ML estimates (not simulated directly).

formula	space group	case	theory	remark	result
trigonal AgCl9Cs3Mn2	P-3m1, no. 164	-	ML-r2SCAN	-	paramagnetic Curie temperature θp 403 K
orthorhombic Ba9Ca3FeMg2O28Sn7	Pmm2, no. 25	-	ML-HSE06	-	birefringence δ 0.03
P4/nmm Ta2Se(001) on Fm-3m HfN(100)	-	-	ML-r²SCAN+rVV10	-	contact potential difference V_CPD 1.7 eV
tetragonal Pt2TiZn	I4/mmm, no. 139	-	ML-r2SCAN	-	transverse speed of sound 2.4 km s⁻¹
tetragonal AgSrY5	P4/mmm, no. 123	-	ML-r2SCAN	-	solar absorptance αs (opaque) 43 %
tetragonal CeF5Li	I41/a, no. 88	-	ML-r2SCAN	-	r²SCAN energy gap without spin-orbit interaction 2.8 eV
tetragonal Ce3ClGa4	I4/mcm, no. 140	-	ML-r2SCAN	-	density of states at the Fermi energy 0.53 per eV per atom
tetragonal GaMn2Rh	P4/mmm, no. 123	-	ML-r2SCAN	-	largest intraband plasma frequency 4.5 eV
tetragonal CoCuF6Mg	P42nm, no. 102	-	ML-r²SCAN+U shifted to the HSE06 gap	-	predicted optical absorption onset relative to Eg 0.07 eV
monoclinic AgBa8Sn2	C2/m, no. 12	-	ML-r2SCAN	-	density of states at the Fermi energy 0.50 per eV per atom
tetragonal GaIrRh2	P4/mmm, no. 123	-	ML-r2SCAN	-	colour parameter L* 85
Sr3Ni2H9	P-3m1	-	ML-r2SCAN	-	density of states at the Fermi energy 0.11 per eV per atom
hexagonal AgB2LaNi6Sn	P-62m, no. 189	-	ML-r2SCAN	-	reflectance at a wavelength of 650 nm 57 %
Ag8Hg3Sn4ReSe16	P1	-	ML-HSEsol	-	max. atomic moment 1.1 μB
cubic Mg3MnTe4	P-43m, no. 215	Al incorporated on the Mg sublattice (AlMg), at the chemical potential limit most favorable to the defect	ML-r²SCAN+rVV10 with HSE06 band edges	further charges may be stable	formation energy (charge 0, Fermi level at VBM) 1.3 eV
GaAlTeS	R-3	at 300 K	ML-r²SCAN+rVV10	-	κ-weighted median phonon relaxation time 40 ps